Crystal & Space group & Functional & Result \\
\hline
Rb3CaTiBr9 & P3m1 & ML-DFT (r2SCAN) & r2SCAN-calculated ε_inf 3.4 \\
CaY8Ni3F32 & C2/m & ML-hybrid DFT (HSE06) & electronic part of the relative permittivity (εel) 2.3 \\
Tl2WBr6 & I4/m & ML-r2SCAN+U+rVV10 and HSE06 & electronic part of the relative permittivity (εel) 5.0 \\
CuAuIBr & Cc & ML-HSEsol & electronic part of the relative permittivity (εel) 4.7 \\